{"compound": "Sc4Ca2SiGe3", "space_group": "C2/m", "method": "ML-r²SCAN", "remark": "without LO-TO splitting", "highest phonon wavenumber at q = 0 (without LO–TO splitting) [1/cm]": 308}